These calculated values have been blurred a little, so none is exact.

Within approximate DFT (r2SCAN), the upper bound on the migration barrier (within the (0 1 0) plane) for diffusion of interstitial carbon in polar orthorhombic hafnia (Pca2<sub>1</sub>, orthorhombic, +4 charge state) comes to 1.9 eV.
Note that the approximate HSE06 with spin–orbit coupling hole barrier from the first layer into the second for InAs/Al<sub>0.0625</sub>Ga<sub>0.9375</sub>As<sub>0.0625</sub>Sb<sub>0.9375</sub> grown on GaSb(001) is -0.74 eV.
The approximate PBE0 transition level above valence band (+1/-1) for carbon on the oxygen site paired with scandium on the hafnium site in ordered Hf<sub>0.5</sub>Zr<sub>0.5</sub>O<sub>2</sub> (Pc, monoclinic, ordered alloy) is 3.98 eV.
With exchange and correlation described by approximate hybrid DFT (HSE06), the binding energy (positive if they attract) (between neutral defects) for carbon on the oxygen site paired with zinc on the indium site in bixbyite indium(III) oxide (Ia-3, cubic) is 3.34 eV.
For the metastable transition level above valence band (+3/+2) of carbon on the oxygen site paired with tin on the gallium site in β-gallium(III) oxide, approximate DFT (r2SCAN) yields about 1.1 eV.
Approximate HSE06 (VASP, unrelaxed, k points: 2) puts the shift of the electron barrier for substitutional P on Si site 3 (2 Ni and 2 Si neighbors) in layer 1 of the a-Ni<sub>0.50</sub>Si<sub>0.50</sub>/Si interface (sample 2) at about -0.34 eV.
Result for interstitial H at the In<sub>0.5</sub>Ga<sub>0.5</sub>P/GaAs(001) interface (at a coverage of 1.56 × 10¹⁴ atoms cm⁻²), approximate DFT (r2SCAN) level, shift of the band offsets (In0.5Ga0.5P less GaAs): about 0.02 eV.
For the segregation energy (from the interior of Ge) of the Si<sub>0.5</sub>Ge<sub>0.5</sub>/Ge(001) heterojunction with Na incorporated interstitially at the interface (at a coverage of 0.78 × 10¹⁴ atoms cm⁻²) (remark: the alloy is an ordered stand-in), approximate DFT (r2SCAN) yields -0.1 eV.
The entry for the Rh Σ5(210) GB with S inserted into cavity 1 records the approximate r2SCAN (VASP, on a learned potential's structure, coarse mesh) segregation energy per defect as about -1.80 eV.
For diffusion of interstitial cobalt in 4H-silicon carbide (P6<sub>3</sub>mc, hexagonal, +1 charge state, unpaired electrons: 2), the migration barrier (within the (0 0 1) plane) at the approximate hybrid DFT (HSE06) level of theory is about 2.51 eV.
With the approximate r2SCAN+rVV10 with HSE06 band edges functional, the conduction offset (film less substrate) for a tetragonal Ba<sub>4</sub>Sb<sub>2</sub>O (001)/cubic GaP (110) heterostructure works out to -0.24 eV.
With the approximate hybrid DFT (HSE06) functional, the migration barrier (in all three dimensions) for boron-vacancy-assisted migration of boron-site titanium in zinc-blende boron nitride (F-43m, cubic, -2 charge state) works out to 4.7 eV.
With the approximate DFT (r2SCAN) functional, the transition level above valence band (+1/0) for boron on the carbon site paired with a silicon antisite on the carbon site in 4H-silicon carbide works out to 0.4 eV.
Using approximate hybrid DFT (HSE06), we find that the binding energy (positive if they attract) (between neutral defects) for aluminum on the zinc site paired with indium on the zinc site in cubic zinc(II) selenide is 0.07 eV.
